Surrogate-model predictions for known or invented materials

With ML-r2SCAN+rVV10, quasi-harmonic to first order, we obtain for Al4Mn2Ti (space group I4/mmm) an average linear CTE at 300 K (r2SCAN) of 12.0 ppm/K.

Calculations on a-Ti19.3Al10.9Zr4.9O64.9 with ML-r2SCAN with HSE06's shift (remark: a learned potential made the glass; this method failed a lab check) yield an estimated Tauc optical gap of 4.17 eV.

With ML-r²SCAN, we obtain for LuAcO3 (space group Pnma) (temperature: 300) a Tr(κL)/3 of the isotopically pure material at 300 K (BTE, r2SCAN functional) of 2.82 W m-1 K-1.

With ML-r2SCAN+rVV10, we obtain for Im-3m K(100) on Fm-3m Cs2GeF6(111) (remark: this method failed a lab check) a work of separation per unit area of 0.29 J m-2.

Calculations on calcium(111) deposited on hafnium germanate (001) with ML-r2SCAN+rVV10 (remark: this method failed a lab check) yield an interface separation energy of 2.13 J m-2.

Calculations on the (100) surface of Cd3BaTe4 (space group P-43m) with ML-r²SCAN yield a surface formation energy of 0.29 J m-2.

With ML-r2SCAN+rVV10, we obtain for monolayer zirconium trisulfide supported on rhodium(100) a work of adhesion W_adh for rigid separation of 3.62 J m-2.

With ML-r²SCAN, we obtain for Sr2As2CO9 (space group P-1) a static dielectric constant ε0 of 8.0.

With ML-r2SCAN+rVV10 with HSE06 band edges, we obtain for titanium nitride (001) deposited on potassium magnesium fluoride (110) an n-type Schottky barrier of 1.99 eV.

With ML-r2SCAN with HSE06 band edges, we obtain for Pd5B2 on top of aluminum antimonide (110) (remark: this method failed a lab check) an n-type Schottky barrier of 0.96 eV.

With ML-r2SCAN+rVV10 with HSE06 band edges, we obtain for titanium aluminide (101) deposited on yttrium orthosilicate (−111) an n-type Schottky barrier of 2.18 eV.

With ML-r2SCAN with HSE06 band edges, we obtain for Sn on In's site in CuZn2InSe4 (space group I-42m) (remark: further charges may be stable) an ε(+/0) − Ev of 1.29 eV.

Calculations on Be on B's site in Ga7BN8 (space group Cm) with ML-r2SCAN with HSE06 band edges (remark: further charges may be stable) yield an ε(0/-) − Ev of 0.41 eV.

Calculations on Cu2InAlSe4 (space group I-4) with ML-r2SCAN, without spin-orbit coupling, over all directions yield an effective mass of electrons of 0.116 m0.

Calculations on the (10-1) Pr2C3N6 surface (space group C2/m) (from the bulk band edges) with ML-r²SCAN (remark: 4f levels left out) yield a VBM depth below vacuum of 5.60 eV.

Calculations on Ir2MgLa3 (space group Ibam) with ML-r²SCAN yield a ħω_p of 2.67 eV.